Machine-learning estimates for known or invented materials (not calculations):

ML-r²SCAN gives orthorhombic Zr3CuPd4Ca2 (Amm2) a DOS(E_F) of 0.686 per eV per atom.

ML-r²SCAN predicts that BaRhSiN (P4/nmm) has a DOS(E_F) of 0.105 per eV per atom.

ML-r²SCAN gives CsCl-type CdEu a DOS(E_F) of 0.76 per eV per atom.

ML-r²SCAN gives orthorhombic Mo4Ta3Zr3O22 (Cmmm) a DOS(E_F) of 0.107 per eV per atom.